Machine-learning estimates, not calculations

Formula, Theory, Remark, Work of separation [J m-2]
Pd(111)/KBr(110) interface, ML-predicted r2SCAN+rVV10, this method failed a lab check: a work of adhesion's change between two substrates, 0.63
TiO(001) [C2/m]/Mo2C(111) [Pbcn], ML-predicted r2SCAN+rVV10, -, 3.06
NbN(10-10) [P-6m2]/Bi2Te2S(0001) [R-3m], ML-predicted r2SCAN+rVV10, this method failed a lab check: work of separation, 0.35
Pb(100) [Fm-3m]/BeS(100) [F-43m], ML-predicted r2SCAN+rVV10, this method failed a lab check: work of separation, 0.55
HfSi(210) [Pnma]/Ti2O(01-11) [P-3m1], ML-predicted r2SCAN+rVV10, -, 2.71
Im-3m Cs(100) on Fd-3m LaPt2(100), ML-predicted r2SCAN+rVV10, -, 1.01
Pnma PtGe(101) on P63/mmc C(0001), ML-predicted r2SCAN+rVV10, -, 0.38
CuAu(110) [P4/mmm]/Cu2CdGeSe4(001) [I-42m], ML-predicted r2SCAN+rVV10, this method failed a lab check: work of separation, 1.04
ThNi2(10-10) [P6/mmm]/Ni3N(0001) [P6322], ML-predicted r2SCAN+rVV10, -, 3.95
Pnma Ni2Si(100) on C2/c GdNbO4(010), ML-predicted r2SCAN+rVV10, this method failed a lab check: work of separation, 1.32
Sb(0001) [R-3m]/Zn(0001) [P63/mmc], ML-predicted r2SCAN+rVV10, -, 0.57
PtS(100) [P42/mmc]/Ge2As2Te5(0001) [P-3m1], ML-predicted r2SCAN+rVV10, -, 1.14